Estimates for ideal, clean interfaces

cubic Mo3Si(100) deposited on hexagonal Ti(0001); surrogate r2SCAN+rVV10; work of separation (WoS): 5.04 J m-2
Pnma NiSi(001) on Pnma Sr2Si(100); surrogate r2SCAN+rVV10 (remark: this method failed a lab check: work of separation); work of separation (WoS): 1.87 J m-2
cubic SrF2(110) deposited on cubic CsHgF3(110); surrogate r2SCAN+rVV10; work of separation (WoS): 0.52 J m-2
hexagonal NbSi2(10-10) deposited on D8m W5Si3(100); surrogate r2SCAN+rVV10; work of separation (WoS): 3.38 J m-2
tetragonal NbTe4(100) deposited on orthorhombic Nb5B6(010); surrogate r2SCAN+rVV10; work of separation (WoS): 2.84 J m-2
P213 PdGa(100) on R-3m Pt3Te4(0001); surrogate r2SCAN+rVV10; work of separation (WoS): 1.05 J m-2
Sr2TiO4(001) with a Pd(001) overlayer; surrogate r2SCAN+rVV10 (remark: this method failed a lab check: a work of adhesion's change between two substrates); interfacial cleavage energy: 1.2 J m-2
tetragonal SnO2(100) deposited on hexagonal MoSe2(0001); surrogate r2SCAN+rVV10; work of separation (WoS): 0.33 J m-2
I4/mmm Pt2Si(100) on Pm-3n Mo3Ge(110); surrogate r2SCAN+rVV10; work of separation (WoS): 4.32 J m-2
orthorhombic Ag2GeO3(010) deposited on rhombohedral AlF3(01-12); surrogate r2SCAN+rVV10; work of separation (WoS): 1.05 J m-2
cubic LiZn(111) deposited on cubic PbF2(111); surrogate r2SCAN+rVV10 (remark: this method failed a lab check: work of separation); work of separation (WoS): 1.13 J m-2
W2C(111) with a La(001) overlayer; surrogate r2SCAN+rVV10 (remark: this method has passed no lab check, and failed one on pairs that react); interfacial cleavage energy: 3.13 J m-2
hexagonal TaB2(10-11) deposited on tetragonal Cu2ZnGeSe4(101); surrogate r2SCAN+rVV10 (remark: this method failed a lab check: work of separation); work of separation (WoS): 1.26 J m-2
cubic ScSe(100) deposited on NaCl-type LaBi(100); surrogate r2SCAN+rVV10; work of separation (WoS): 0.5 J m-2
L12 NbRh3(100) deposited on cubic Ba3SnO(100); surrogate r2SCAN+rVV10; work of separation (WoS): 2.54 J m-2
P63/mcm Nb5N6(0001) on Fm-3m Li2Te(111); surrogate r2SCAN+rVV10 (remark: this method failed a lab check: work of separation); work of separation (WoS): 1.74 J m-2
fcc Cu(110) deposited on cubic NbO(100); surrogate r2SCAN+rVV10; work of separation (WoS): 3.09 J m-2
α-W(110) deposited on tetragonal Ti2N(210); surrogate r2SCAN+rVV10; work of separation (WoS): 4.48 J m-2
R-3c LaAlO3(01-12) on R-3 La4Ti3O12(10-14); surrogate r2SCAN+rVV10; work of separation (WoS): 2.36 J m-2
hexagonal Be(10-10) deposited on cubic BaTe(100); surrogate r2SCAN+rVV10 (remark: this method failed a lab check: work of separation); work of separation (WoS): 0.81 J m-2
orthorhombic Ca3SiO(100) deposited on cubic ZnSe(110); surrogate r2SCAN+rVV10; work of separation (WoS): 1.3 J m-2
cubic LaTe(100) deposited on B2 LiTl(100); surrogate r2SCAN+rVV10; work of separation (WoS): 0.91 J m-2
orthorhombic FeAl6(100) deposited on cubic CsH(110); surrogate r2SCAN+rVV10 (remark: this method failed a lab check: work of separation); work of separation (WoS): 1.11 J m-2
P6/mmm ThIr5(10-10) on Pm-3m LaZn(110); surrogate r2SCAN+rVV10; work of separation (WoS): 4.1 J m-2
MAX-phase V2GaC(0001) deposited on anticotunnite Cs2S(100); surrogate r2SCAN+rVV10 (remark: this method failed a lab check: work of separation); work of separation (WoS): 0.55 J m-2
hexagonal Ru(0001) deposited on trigonal CaIr2P2(10-10); surrogate r2SCAN+rVV10 (remark: this method failed a lab check: work of separation); work of separation (WoS): 2.37 J m-2
I4/mmm SrGa4(112) on F-43m SiC(100); surrogate r2SCAN+rVV10 (remark: this method failed a lab check: work of separation); work of separation (WoS): 2.98 J m-2
orthorhombic BiTi8O7(010) deposited on rhombohedral Ca2AsI(0001); surrogate r2SCAN+rVV10 (remark: this method failed a lab check: work of separation); work of separation (WoS): 0.39 J m-2
FeSi-type PdGa(100) deposited on tetragonal Ti5Si4(101); surrogate r2SCAN+rVV10; work of separation (WoS): 2.75 J m-2
cubic Li2Se(111) deposited on monoclinic ZrSe3(001); surrogate r2SCAN+rVV10; work of separation (WoS): 0.32 J m-2
face-centered cubic Pd(111) deposited on orthorhombic ZrTe5(010); surrogate r2SCAN+rVV10; work of separation (WoS): 1.45 J m-2
P63/mmc Ti3SiC2(0001) on F-43m CdS(111)A; surrogate r2SCAN+rVV10 (remark: this method failed a lab check: work of separation); work of separation (WoS): 3.55 J m-2